Estimates, from a fitted model

Columns: ML-estimated maximum zone-centre phonon frequency [cm⁻¹]; ML-estimated volume per atom [Å³/atom]; ML-estimated energy of formation [eV/atom]; ML-estimated bulk modulus [GPa]; ML-estimated Young's modulus E [GPa]
Rb<sub>2</sub>CsAlH<sub>6</sub> 1400 19.27 -0.33 16 29.0
Cs<sub>3</sub>Ni<sub>5</sub>Cu<sub>2</sub> 310 27.2 0.08 26 31.3
GdBi<sub>2</sub>FO<sub>4</sub> 580 15.40 -2.35 90 104
Rb<sub>2</sub>PdBr<sub>4</sub> 240 37.0 -1.41 12 16.0
YFe<sub>3</sub>(NO<sub>3</sub>)<sub>4</sub> 1300 12.08 -1.17 68 70
pyrochlore Pr<sub>2</sub>Pt<sub>2</sub>O<sub>7</sub> 650 12.82 -2.16 200 212
LiAlC 620 10.13 -0.37 120 270
Li<sub>5</sub>NbO<sub>5</sub> 770 9.80 -2.51 90 155
PtC<sub>2</sub> 1300 11.32 0.34 180 244
RbAs<sub>3</sub> 320 32.9 -0.28 13 19.1
La<sub>5</sub>Au<sub>3</sub>Br<sub>0.31</sub>Cl<sub>0.69</sub> (P6<sub>3</sub>/mcm) 170 28.2 -0.98 59 49.0
LiBH<sub>8</sub>O<sub>7</sub> 3600 8.28 -1.45 27 36.1
La0.1Er0.9VO4 890 13.40 -3.19 130 135
Bi1.9Ga0.1Te3 140 33.4 -0.18 35 46.4
CuMoC2 930 10.40 0.14 210 253
GeNb<sub>4</sub>O<sub>8</sub> 780 12.28 -2.51 160 203
Cr2MgSe4 310 21.6 -0.93 74 71
KH<sub>2</sub> 1400 17.60 -0.25 14 24.2
Ag2Hg2O3 630 16.66 -0.33 56 33.2
Sr<sub>8</sub>Lu<sub>3</sub>Zr<sub>2</sub>In<sub>3</sub>O<sub>21</sub> 720 14.65 -3.17 120 156
SrMnH<sub>9</sub> 2100 9.01 -0.16 32 58
CaFe(GeTe<sub>3</sub>)<sub>2</sub> (C2/c) 280 29.1 -0.47 32 38.4
H2CO3 3100 9.91 -1.22 11 21.2
TiB<sub>1.9</sub>Ge<sub>0.1</sub> 890 8.91 -1.02 240 521